Properties predicted by machine learning for real and hypothetical materials (not first-principles results):

Ag<sub>2</sub>SeO<sub>4</sub>(011)/RbLuS<sub>2</sub>(0001) heterostructure | ML-r2SCAN+rVV10 with HSE06 band edges | valence band step from RbLuS<sub>2</sub> to Ag<sub>2</sub>SeO<sub>4</sub>: -1.3 eV
Ag<sub>2</sub>CdSiSe<sub>4</sub> (space group I-42m, #121) | ML-r2SCAN+rVV10 | hole effective mass: 0.9 m0
Cu<sub>2</sub>ZnBi(SH)S<sub>3</sub>(011) surface (space group P-1, #2), from the bulk band edges | ML-HSE06 hybrid DFT | ionization energy: 5.8 eV
TaV<sub>2</sub>/ZnO(000-1) contact | ML-r2SCAN meta-GGA | interfacial energy: -2.1 J/m2
CuMgSnVO<sub>6</sub> (space group P-1, #2), calculated at 300 K | ML-r2SCAN+U | isotopically pure lattice thermal conductivity: 3.0 W m⁻¹ K⁻¹
C9H9NO4 (space group C2/m) | ML-r2SCAN+rVV10 | estimated electronic band gap: 2.7 eV
Ba<sub>3</sub>LaInSe<sub>6</sub> (space group R-3c, #167) | ML-r2SCAN+rVV10 | formation enthalpy: -2.0 eV/atom
glassy SiYSrO<sub>x</sub>N<sub>y</sub> (Si:Y:Sr = 53:24:23, O:N = 68:32) | ML-r2SCAN meta-GGA (remark: a learned potential made the glass) | dielectric constant κ (static): 11
NiSi<sub>2</sub>(110)/1L-GaTe contact | ML-r2SCAN+rVV10 | rigid work of separation: 0.3 J/m2
LaOCl (space group P4/nmm, #129), calculated at 300 K | ML-r2SCAN+rVV10 | isotopically pure lattice thermal conductivity: 6 W m⁻¹ K⁻¹
Hf3Mg14Ti2As4O34 (space group P1) | ML-r2SCAN meta-GGA | rigidity modulus: 89 GPa
rutile-structured MgF<sub>2</sub>(100)/Cu(001) interface | ML-r2SCAN+rVV10 (remark: this method failed a lab check) | separation work: 0.4 J/m2